GaZnNiLa (R3m) / ML-r2SCAN meta-GGA / plasma frequency 4.1 eV
Au2CuS4 (P41212) / ML-r2SCAN meta-GGA / plasma frequency 1.7 eV
Cu2Al6Zn (P42/mnm) / ML-r2SCAN meta-GGA / plasma frequency 6.7 eV
AlIrMnNb (F-43m) / ML-r2SCAN meta-GGA / plasma frequency 1.3 eV
Y3Si2In2 (Cmcm) / ML-r2SCAN meta-GGA / plasma frequency 2.7 eV
RhMgTe (F-43m) / ML-r2SCAN meta-GGA / plasma frequency 5.4 eV
PdMnV (P4/nmm) / ML-r2SCAN meta-GGA / plasma frequency 3.5 eV
Zn2Rh3Mg (Amm2) / ML-r2SCAN meta-GGA / plasma frequency 5.4 eV
YMo15C8 (P1) / ML-r2SCAN meta-GGA / plasma frequency 2.7 eV
Pd8Ga2B (R3) / ML-r2SCAN meta-GGA / plasma frequency 3.8 eV
Ga2Y2Ca (P4/mbm) / ML-r2SCAN meta-GGA / plasma frequency 2.6 eV
DyTiAlGaFe2 (Amm2) / ML-r2SCAN meta-GGA / plasma frequency 2.1 eV
PtPdZrMg (F-43m) / ML-r2SCAN meta-GGA / plasma frequency 5.5 eV
ZnIr5Mg2C2 (P4/mbm) / ML-r2SCAN meta-GGA / plasma frequency 4.0 eV
PtCoY2Si4 (Amm2) / ML-r2SCAN, from the Fermi surface / mean plasma frequency 4.5 eV
Al2VNb (P4/mmm) / ML-r2SCAN meta-GGA / plasma frequency 4.2 eV
Zn4Ag4Ge (I4/mmm) / ML-r2SCAN meta-GGA / plasma frequency 7.1 eV
Ir2CaO5 (Pbam) / ML-r2SCAN meta-GGA / plasma frequency 1.5 eV
Au2InTe6 (P-31m) / ML-r2SCAN meta-GGA / plasma frequency 5.2 eV
Cu5Zn11Sc3La2 (Cmm2) / ML-r2SCAN meta-GGA / plasma frequency 3.2 eV
ordered RbGa1.5In0.5 (Pmma) / ML-r2SCAN, from the Fermi surface / mean plasma frequency 1.4 eV
AgTiHf2 (P4/mmm) / ML-r2SCAN meta-GGA / plasma frequency 3.0 eV
Y2PdLi9 (P4/mmm) / ML-r2SCAN meta-GGA / plasma frequency 3.9 eV
DyAu2In (P63/mmc) / ML-r2SCAN meta-GGA / plasma frequency 4.8 eV